formula  space group  functional  inverse volume compressibility [GPa]
Zn3BaAs  P4/nmm  ML-DFT-r2SCAN  52